Compound; Symmetry; Theory; Result
AgTa3N; Pm-3m; ML-r²SCAN; highest phonon frequency 623 cm-1
Rh2Fe2Ba; C2/c; ML-r²SCAN; resistivity times mean free path along best axis 24.9 ×10⁻¹⁶ Ω m²